Estimates for ideal, clean interfaces

Al(111) on PbF2(111) (fluorite structure) / ML-estimated r2SCAN+rVV10 (remark: this method failed a lab check: a work of adhesion's change between two substrates) / W_sep: 0.92 J/m2
Nb3Sn(110) on an YAlO3(001) substrate / ML-estimated r2SCAN+rVV10 (remark: this method failed a lab check: work of separation) / W_sep: 2.23 J/m2